Estimated by a model fitted to DFT

[estimated DFT-HSE06] alpha-Al2O3, yttrium substitutional on aluminum next to lithium at an interstitial site: Eb for EF at the VBM (isolated defects minus complex) = -0.28 eV
[ML-predicted DFT-HSE06] Si, substitutional boron dopant next to lithium at an interstitial site: Eb for EF at the CBM (isolated defects minus complex) = 0.34 eV
[estimated DFT-HSE06] 4H-SiC, arsenic substitutional on silicon next to chromium at an interstitial site: Eb for EF at the VBM (isolated defects minus complex) = -1.05 eV
[ML-estimated DFT-HSE06] monoclinic HfO2 (space group #14), nickel at an interstitial site next to an oxygen self-interstitial: Eb for Fermi level at the host's own trapped hole's level (isolated defects minus complex) = -1.3 eV
[surrogate DFT-HSE06] GaN, carbon substitutional on nitrogen next to a selenium substitutional on nitrogen: Eb for C_N¹⁻ + Se_N¹⁺ → (C_N-Se_N)⁰ (isolated defects minus complex) = 0.5 eV